Estimated by a model fitted to DFT

surrogate r2SCAN gives B(i)(-1) in ZrO2 (space group P42/nmc) (tetragonal) a migration barrier of 1.62 eV.
surrogate HSE06 gives the first-neighbour pair formed by Si occupying one O site and the Se-on-O substitution in rutile (TiO2) (remark: shallow levels aren't counted) a depth of the +4/+2 level below the CBM of 0.91 eV.
ML-HSE06 gives P on C's site next to S on C's site in 3C-SiC a binding energy (positive if they attract) (Fermi level at the conduction band's bottom) of -0.42 eV.
ML-predicted HSE06 gives Al on Si's site next to Sr on Si's site in beta-Si3N4 a binding energy of the pair in charge state 0 of 0.86 eV.